{"compound": "In₀.₃₁₂₅Al₀.₆₈₇₅As₀.₉₃₇₅Sb₀.₀₆₂₅/GaP₀.₆₂₅As₀.₃₇₅ interface, coherently strained to (001)-oriented InP", "method": "ML-HSE06 + SOC", "remark": "this method failed a lab check", "conduction band offset ΔEc (positive if lower in In₀.₃₁₂₅Al₀.₆₈₇₅As₀.₉₃₇₅Sb₀.₀₆₂₅) [eV]": -0.30}
{"compound": "In₀.₁₂₅Ga₀.₈₇₅As₀.₁₈₇₅Sb₀.₈₁₂₅/In₀.₂₅Ga₀.₇₅As₀.₉₃₇₅P₀.₀₆₂₅ interface, coherently strained to (001)-oriented GaSb", "method": "ML-HSE06 + SOC", "remark": "this method failed a lab check", "conduction band offset ΔEc (positive if lower in In₀.₁₂₅Ga₀.₈₇₅As₀.₁₈₇₅Sb₀.₈₁₂₅) [eV]": -0.49}
{"compound": "Ga₀.₈₁₂₅Al₀.₁₈₇₅As/Al₀.₆₂₅In₀.₃₇₅P interface, coherently strained to (001)-oriented GaP", "method": "ML-HSE06 + SOC", "remark": "this method failed a lab check", "conduction band offset ΔEc (positive if lower in Al₀.₁₈₇₅Ga₀.₈₁₂₅As) [eV]": -0.39}
{"compound": "Hg0.25Zn0.5625Cd0.1875Se0.4375Te0.5625/Al0.5Ga0.5Sb on GaSb(001)", "method": "ML-HSE06 + SOC", "remark": "this method failed a lab check", "conduction band offset ΔEc (positive if lower in Hg₀.₂₅Zn₀.₅₆₂₅Cd₀.₁₈₇₅Se₀.₄₃₇₅Te₀.₅₆₂₅) [eV]": 0.78}
{"compound": "Ga₀.₅₆₂₅Al₀.₄₃₇₅Sb/MgTe₀.₃₁₂₅Se₀.₆₈₇₅ interface, coherently strained to (001)-oriented InAs", "method": "ML-HSE06 + SOC", "remark": "this method failed a lab check", "conduction band offset ΔEc (positive if lower in Al₀.₄₃₇₅Ga₀.₅₆₂₅Sb) [eV]": -0.06}
{"compound": "AlP0.25Sb0.75/In0.25Al0.75As0.3125Sb0.6875 on GaSb(001)", "method": "ML-HSE06 + SOC", "remark": "this method failed a lab check", "conduction band offset ΔEc (positive if lower in AlP₀.₂₅Sb₀.₇₅) [eV]": 0.26}
{"compound": "In₀.₂₅Al₀.₁₂₅Ga₀.₆₂₅As/In₀.₃₁₂₅Al₀.₆₈₇₅As₀.₈₇₅P₀.₁₂₅ interface, coherently strained to (001)-oriented GaAs", "method": "ML-HSE06 + SOC", "remark": "this method failed a lab check", "conduction band offset ΔEc (positive if lower in In₀.₂₅Al₀.₁₂₅Ga₀.₆₂₅As) [eV]": 0.29}
{"compound": "AlAs0.8125Sb0.1875/In0.875Ga0.125P on GaAs0.5P0.5(110)", "method": "ML-HSE06 + SOC", "remark": "this method failed a lab check", "conduction band offset ΔEc (positive if lower in AlAs₀.₈₁₂₅Sb₀.₁₈₇₅) [eV]": 0.07}
{"compound": "GaAs/AlSb interface, coherently strained to (110)-oriented GaP", "method": "ML-HSE06 + SOC", "remark": "this method failed a lab check", "conduction band offset ΔEc (positive if lower in GaAs) [eV]": -0.55}
{"compound": "In0.1875Al0.125Ga0.6875As0.9375P0.0625/Hg0.5625Zn0.4375S on ZnSe(001)", "method": "ML-HSE06 + SOC", "remark": "this method failed a lab check", "conduction band offset ΔEc (positive if lower in In₀.₁₈₇₅Al₀.₁₂₅Ga₀.₆₈₇₅As₀.₉₃₇₅P₀.₀₆₂₅) [eV]": -0.81}
{"compound": "InP/Mg₀.₈₇₅Cd₀.₁₂₅Se interface, coherently strained to (001)-oriented InP", "method": "ML-HSE06 + SOC", "remark": "this method failed a lab check", "conduction band offset ΔEc (positive if lower in InP) [eV]": 0.62}
{"compound": "Al₀.₇₅Ga₀.₂₅As₀.₂₅Sb₀.₇₅/Al₀.₅In₀.₅As interface, coherently strained to (001)-oriented InP", "method": "ML-HSE06 + SOC", "remark": "this method failed a lab check", "conduction band offset ΔEc (positive if lower in Al₀.₇₅Ga₀.₂₅As₀.₂₅Sb₀.₇₅) [eV]": -0.47}
{"compound": "AlSb/InP₀.₆₂₅As₀.₃₇₅ interface, coherently strained to (001)-oriented In₀.₈₇₅Al₀.₁₂₅As", "method": "ML-HSE06 + SOC", "remark": "this method failed a lab check", "conduction band offset ΔEc (positive if lower in AlSb) [eV]": -1.01}
{"compound": "In0.1875Ga0.8125As0.125Sb0.875/Cd0.25Mg0.75S0.9375Te0.0625 on InP(001)", "method": "ML-HSE06 + SOC", "remark": "this method failed a lab check", "conduction band offset ΔEc (positive if lower in In₀.₁₈₇₅Ga₀.₈₁₂₅As₀.₁₂₅Sb₀.₈₇₅) [eV]": 0.14}
{"compound": "AlAs/In0.25Al0.75As on InAs(110)", "method": "ML-HSE06 + SOC", "remark": "this method failed a lab check", "conduction band offset ΔEc (positive if lower in AlAs) [eV]": -0.04}
{"compound": "Ga₀.₁₈₇₅In₀.₈₁₂₅As/In₀.₅Ga₀.₅As₀.₉₃₇₅P₀.₀₆₂₅ interface, coherently strained to (001)-oriented GaAs", "method": "ML-HSE06 + SOC", "remark": "this method failed a lab check", "conduction band offset ΔEc (positive if lower in In₀.₈₁₂₅Ga₀.₁₈₇₅As) [eV]": 0.24}
{"compound": "AlP/AlP₀.₅As₀.₅ interface, coherently strained to (001)-oriented GaP", "method": "ML-HSE06 + SOC", "remark": "this method failed a lab check", "conduction band offset ΔEc (positive if lower in AlP) [eV]": 0.05}
{"compound": "CdSe/Ga₀.₉₃₇₅Al₀.₀₆₂₅Sb interface, coherently strained to (001)-oriented InAs", "method": "ML-HSE06 + SOC", "remark": "this method failed a lab check", "conduction band offset ΔEc (positive if lower in CdSe) [eV]": 0.72}
{"compound": "Ga₀.₈₇₅In₀.₁₂₅As/AlSb₀.₂₅As₀.₇₅ interface, coherently strained to (001)-oriented In₀.₁₈₇₅Al₀.₈₁₂₅P", "method": "ML-HSE06 + SOC", "remark": "this method failed a lab check", "conduction band offset ΔEc (positive if lower in In₀.₁₂₅Ga₀.₈₇₅As) [eV]": -0.12}
{"compound": "Ga₀.₀₆₂₅Al₀.₉₃₇₅Sb/Al₀.₈₇₅In₀.₁₂₅Sb interface, coherently strained to (001)-oriented InP", "method": "ML-HSE06 + SOC", "remark": "this method failed a lab check", "conduction band offset ΔEc (positive if lower in Al₀.₉₃₇₅Ga₀.₀₆₂₅Sb) [eV]": -0.05}
{"compound": "Ga₀.₃₇₅Al₀.₆₂₅As/In₀.₄₃₇₅Al₀.₁₈₇₅Ga₀.₃₇₅P interface, coherently strained to (001)-oriented GaAs", "method": "ML-HSE06 + SOC", "remark": "this method failed a lab check", "conduction band offset ΔEc (positive if lower in Al₀.₆₂₅Ga₀.₃₇₅As) [eV]": -0.03}
{"compound": "CdSe/In₀.₅Al₀.₅As₀.₀₆₂₅P₀.₉₃₇₅ interface, coherently strained to (001)-oriented InP", "method": "ML-HSE06 + SOC", "remark": "this method failed a lab check", "conduction band offset ΔEc (positive if lower in CdSe) [eV]": 0.78}
{"compound": "AlSb₀.₁₂₅As₀.₈₇₅/Ga₀.₈₁₂₅In₀.₁₈₇₅P interface, coherently strained to (110)-oriented InP", "method": "ML-HSE06 + SOC", "remark": "this method failed a lab check", "conduction band offset ΔEc (positive if lower in AlAs₀.₈₇₅Sb₀.₁₂₅) [eV]": -0.46}
{"compound": "MgTe₀.₆₈₇₅S₀.₃₁₂₅/In₀.₅₆₂₅Ga₀.₄₃₇₅As₀.₅Sb₀.₅ interface, coherently strained to (001)-oriented CdS₀.₁₂₅Se₀.₈₇₅", "method": "ML-HSE06 + SOC", "remark": "this method failed a lab check", "conduction band offset ΔEc (positive if lower in MgS₀.₃₁₂₅Te₀.₆₈₇₅) [eV]": -1.14}
{"compound": "Cd₀.₂₅Mg₀.₇₅S₀.₀₆₂₅Te₀.₉₃₇₅/Mg₀.₃₇₅Hg₀.₆₂₅Te interface, coherently strained to (001)-oriented CdTe", "method": "ML-HSE06 + SOC", "remark": "this method failed a lab check", "conduction band offset ΔEc (positive if lower in Cd₀.₂₅Mg₀.₇₅S₀.₀₆₂₅Te₀.₉₃₇₅) [eV]": -1.04}
{"compound": "AlP₀.₆₈₇₅As₀.₃₁₂₅/ZnSe interface, coherently strained to (001)-oriented GaP", "method": "ML-HSE06 + SOC", "remark": "this method failed a lab check", "conduction band offset ΔEc (positive if lower in AlAs₀.₃₁₂₅P₀.₆₈₇₅) [eV]": 0.36}
{"compound": "ZnO/Ga₀.₆₈₇₅Al₀.₃₁₂₅N interface, coherently strained to (0001)-oriented ZnO", "method": "ML-HSE06 + SOC", "remark": "this method failed a lab check", "conduction band offset ΔEc (positive if lower in ZnO) [eV]": 0.66}
{"compound": "ZnSe/Hg₀.₅₆₂₅Zn₀.₄₃₇₅S₀.₈₁₂₅Te₀.₁₈₇₅ interface, coherently strained to (001)-oriented ZnSe", "method": "ML-HSE06 + SOC", "remark": "this method failed a lab check", "conduction band offset ΔEc (positive if lower in ZnSe) [eV]": -1.14}
{"compound": "In₀.₄₃₇₅Al₀.₅₆₂₅As₀.₂₅Sb₀.₇₅/In₀.₂₅Ga₀.₇₅As₀.₃₁₂₅Sb₀.₆₈₇₅ interface, coherently strained to (001)-oriented InAs", "method": "ML-HSE06 + SOC", "remark": "this method failed a lab check", "conduction band offset ΔEc (positive if lower in In₀.₄₃₇₅Al₀.₅₆₂₅As₀.₂₅Sb₀.₇₅) [eV]": -0.61}
{"compound": "Zn₀.₈₇₅Cd₀.₁₂₅Se₀.₃₁₂₅Te₀.₆₈₇₅/Mg₀.₁₂₅Cd₀.₈₇₅Se interface, coherently strained to (001)-oriented CdSe₀.₅Te₀.₅", "method": "ML-HSE06 + SOC", "remark": "this method failed a lab check", "conduction band offset ΔEc (positive if lower in Zn₀.₈₇₅Cd₀.₁₂₅Se₀.₃₁₂₅Te₀.₆₈₇₅) [eV]": -0.61}
{"compound": "Ge₀.₃₁₂₅Si₀.₆₈₇₅/In₀.₃₁₂₅Ga₀.₆₈₇₅As₀.₇₅P₀.₂₅ interface, coherently strained to (001)-oriented GaAs", "method": "ML-HSE06 + SOC", "remark": "this method failed a lab check", "conduction band offset ΔEc (positive if lower in Si₀.₆₈₇₅Ge₀.₃₁₂₅) [eV]": 0.25}
{"compound": "GaAs/GaP₀.₆₈₇₅As₀.₃₁₂₅ interface, coherently strained to (001)-oriented GaAs₀.₃₇₅P₀.₆₂₅", "method": "ML-HSE06 + SOC", "remark": "this method failed a lab check", "conduction band offset ΔEc (positive if lower in GaAs) [eV]": 0.16}